Estimates, from a fitted model

Columns: ML-estimated highest phonon frequency [cm⁻¹]; ML-estimated shear modulus [gigapascals]
Cr2Mo3O12 is 975, 31.8
magnesium germanium diphosphide is 404, 32.9
MgBi₂S₄ is 325, 20.2
ZrSiS4 is 581, 24.5
Sb₀.₀₇P₀.₉₃ is 498, 23.2
Cs₂YSb₄SF₁₅ is 597, 10.8
Ca8Sb4H2O is 620, 30.6
Rb2GeSeO4 [Pmn21] is 830, 15.9